ML-r2SCAN shifted to the HSE06 gap gives Tl2NbF6 [Fm-3m] a refractive index at long wavelengths of 1.67. ML-r2SCAN shifted to the HSE06 gap predicts that Rb2CuRhF6 [Fm-3m] has a refractive index at long wavelengths of 2.50. ML-r2SCAN shifted to the HSE06 gap gives Ca2Ru7O18 [P-1] a refractive index at long wavelengths of 3.35. ML-r2SCAN+rVV10 shifted to the HSE06 gap predicts that UHICl [R3m] has a refractive index at long wavelengths of 2.24. ML-r2SCAN+rVV10 shifted to the HSE06 gap gives Lu2PoS2 [Immm] a refractive index at long wavelengths of 2.69. ML-r2SCAN shifted to the HSE06 gap predicts that Sr2CuPoO6 [I4/mmm] has a refractive index at long wavelengths of 2.54. ML-r2SCAN+rVV10 shifted to the HSE06 gap gives Sr4Se3S [R-3m] a refractive index at long wavelengths of 2.15. ML-r2SCAN shifted to the HSE06 gap predicts that Ca3Ac2MoO9 [P-3m1] has a refractive index at long wavelengths of 2.06.